At the ML-r2SCAN with hybrid band edges level, amorphous Nb$_{0.6}$P$_{0.4}$O$_{2.5}$ on a GaN substrate (remark: a learned potential made the glass; this method failed a lab check) shows a CBO (Nb$_{0.6}$P$_{0.4}$O$_{2.5}$ relative to GaN) of 1.2 eV.
According to ML-r2SCAN, B2P2O7F2 in C2 has an estimated E$_{g}$ of 7.7 eV.